# Machine-learning estimates

ML-r2SCAN+rVV10 with HSE06 band edges run on Re(0001) on zircon-type HfSiO₄(100) finished: Schottky barrier Φ_n = 2.75 eV